# Estimates from a network trained on simulations for known or invented materials

Calculations on F on O's site in SnO2 (P42/mnm) with ML-hybrid DFT (HSE06) (remark: further charges may be stable) yield a donor level (+/0) above Ev of 2.85 eV.
Calculations on a Ga-on-Al antisite defect in cubic ordered Ga0.75Al0.25As (P-43m, No. 215) with ML-r2SCAN with HSE06 band edges (remark: further charges may be stable) yield a donor level (+/0) above Ev of 0.01 eV.